These calculated values have been blurred a little, so none is exact

With approximate HSE06, we obtain for the Si<sub>Al</sub>–C<sub>Al</sub> center in corundum (alumina) (remark: C_Al–Si_Al(-4) can rearrange into a lower defect; C_Al–Si_Al(-4) has rearranged away from the named sites; the host may rearrange around C_Al–Si_Al(-4); C_Al–Si_Al(-4) may not be converged; the host may rearrange around C_Al(-3)) an E<sub>b</sub> ((C<sub>Al</sub>-Si<sub>Al</sub>)<sup>-4</sup> formed from C<sub>Al</sub><sup>-3</sup> + Si<sub>Al</sub><sup>-1</sup>, > 0 is attractive) of 2.53 eV.